To the reader: each result here is what a machine-learned model estimates the named functional would give, not a calculation or measurement. Some random noise has been added.

Method: ML-predicted r2SCAN; property: best-site segregation energy (interface minus semiconductor interior); structure: the Co interstitial in the interfacial region of C49-TiSi2/SiGe(110) (remark: an idealized interface); value: about -3.2 eV.
The ML-predicted r2SCAN+rVV10 data give the separation energy per unit area (after relaxation, impurity kept on the side that minimizes the energy) for the Ag(111)/α-cristobalite-type SiO2(101) interface after the addition of Cl at an areal density of 2.4 nm^-2 (remark: this method failed a lab check: a work of adhesion's change between two substrates) as 0.4 J/m².
For an interstitial Ta atom where Er5Si3 meets SiGe(001) (remark: an idealized interface), ML-predicted r2SCAN gives the interfacial segregation energy as -2.4 eV.
Density functional theory with ML-predicted HSE06 puts the binding energy (cost of moving the two defects far apart, all species neutral) for C occupying one Si site paired with Re on a host lattice site at nearest-neighbour distance in Si at 0.60 eV.
Entry for B-ended CuAl2-type W2B(001) covered first with 10.8 B atoms per square nanometre and then with Ag(111) (remark: not checked against measurements): ML-predicted r2SCAN relaxed work of separation (impurity left on the energetically preferred surface) = 1.75 J/m2.
Q: What is the ML-predicted r2SCAN segregation energy per dopant atom for the Cr_i defect at the boundary between Si(001) and a film of ScGe (remark: an idealized interface)? A: about -2.29 eV.
In this work, the dopant segregation energy (best interface site relative to the semiconductor interior, negative if the interface is preferred) for the S_i defect placed at the Zr3In-on-Si(001) interface (remark: an idealized interface) at the ML-predicted r2SCAN level is -3.9 eV.
Checked the ML-predicted HSE06 pair stabilization energy (energy saved by combining two neutral defects into a neutral complex) for a defect pair in rhombohedral LaAlO3 with As on the O sublattice next to the Au_i defect and got 1.52 eV.
Method: ML-predicted r2SCAN; property: segregation energy (negative when the best interface site is more stable than a site inside the semiconductor); structure: As on a host lattice site at the interface of amorphous Al2Si2O7 on Ge(001) (remark: an idealized interface; a learned potential made the glass); value: about -0.5 eV.
Within ML-predicted r2SCAN, the interface segregation energy (lowest-energy interface site minus semiconductor bulk site) for substitutional S at the interface of Hf3Ge2 on Ge(110) (remark: an idealized interface) comes to -3.75 eV.
Within the ML-predicted r2SCAN approximation, the relaxed work of separation for the interface between Sn(100) and Hf-ended orthorhombic perovskite-type SrHfO3(101) containing H at a dose of 6.0e14 cm^-2 (remark: not checked against measurements) takes the value 0.24 J/m2.
The value we adopt for the ML-predicted r2SCAN interface segregation energy (referenced to the dopant inside the semiconductor, negative if the best interface site attracts it) of substitutional Zn at the amorphous Ta0.7La0.3O2.2/Si(001) interface (remark: an idealized interface; a learned potential made the glass) is 0.1 eV.
